In₃Pt₂Ca₃ (Cmcm) by ML-r²SCAN -> N(EF) 0.539 per eV per atom
Ga₂AlIr₂ (I4/mmm) by ML-r²SCAN -> N(EF) 0.299 per eV per atom
Au₆CuAs (P4/mmm) by ML-r²SCAN -> N(EF) 0.332 per eV per atom
AlGa₂PtLa (I-4m2) by ML-r²SCAN -> N(EF) 0.432 per eV per atom
In₉Ni₂Y₃ (Immm) by ML-r²SCAN -> N(EF) 0.378 per eV per atom
AgNd₂Ge₂ (C2/m) by ML-r²SCAN -> N(EF) 0.377 per eV per atom
Si₁₅Sn₄Rh (P4/mmm) by ML-r²SCAN -> N(EF) 0.227 per eV per atom
Zn₂Rh (P-3m1) by ML-r²SCAN+rVV10 -> N(EF) 0.291 per eV per atom
In₈Au₃Ag (R-3) by ML-r²SCAN -> N(EF) 0.359 per eV per atom
SnMgSe (Cmcm) by ML-r²SCAN+rVV10 -> N(EF) 0.130 per eV per atom
LaRh6Ga3Sb (P-6m2) by ML-r²SCAN -> N(EF) 0.395 per eV per atom
PtSc₆S₃Se₂ (C2/m) by ML-r²SCAN+rVV10 -> N(EF) 0.461 per eV per atom
RhNiCo₅MnTi₂ (R-3) by ML-r²SCAN -> N(EF) 0.581 per eV per atom
Cr₁₀Au₂Hf (Cmcm) by ML-r²SCAN -> N(EF) 0.369 per eV per atom
GaCuPdMg₃Y₃ (P-6) by ML-r²SCAN -> N(EF) 0.77 per eV per atom
Sr4Y6Al12Zn3Sn2Pd13 (Amm2) by ML-r²SCAN -> N(EF) 0.466 per eV per atom
Ti4Nb2Al (C2/m) by ML-r²SCAN -> N(EF) 0.96 per eV per atom
SnTi₃C (Cmcm) by ML-r²SCAN -> N(EF) 0.567 per eV per atom
Pd₃Ba₂Ge₃ (R-3m) by ML-r²SCAN -> N(EF) 0.461 per eV per atom
Au₂CeSb₂ (P2₁/m) by ML-r²SCAN+rVV10 -> N(EF) 0.279 per eV per atom
OsLuB₂ (P2/m) by ML-r²SCAN -> N(EF) 0.297 per eV per atom
In₂CaSiGe (Pmmn) by ML-r²SCAN -> N(EF) 0.163 per eV per atom
Al₃Ga₄Ba₂Ge (P-4m2) by ML-r²SCAN -> N(EF) 0.247 per eV per atom
Hf₁₂MnSi₃ (Cccm) by ML-r²SCAN -> N(EF) 0.75 per eV per atom
RuMnHfB₂ (Pm-3n) by ML-r²SCAN -> N(EF) 0.332 per eV per atom
CuGe₃As₄ (Pmn2₁) by ML-r²SCAN+rVV10 -> N(EF) 0.177 per eV per atom
AlZnTc₄La₂ (P-3m1) by ML-r²SCAN -> N(EF) 0.75 per eV per atom
La₆As₅S (C2/m) by ML-r²SCAN+rVV10 -> N(EF) 0.207 per eV per atom
In₂Lu₂La (P4/nmm) by ML-r²SCAN -> N(EF) 0.637 per eV per atom
Zr₅HfSb₂P₄ (R3m) by ML-r²SCAN -> N(EF) 0.313 per eV per atom
La3HoAg4SnPd12 (P-62m) by ML-r²SCAN -> N(EF) 0.304 per eV per atom
Rh₃Sc₂Zr (P4/mmm) by ML-r²SCAN -> N(EF) 0.635 per eV per atom